# Machine-learning estimates for materials that may not exist

ML-r²SCAN+rVV10 run on strontium copper silver antimonide Sr4CuAg4Sb6 [P1] finished: formation energy per atom = -0.65 eV atom⁻¹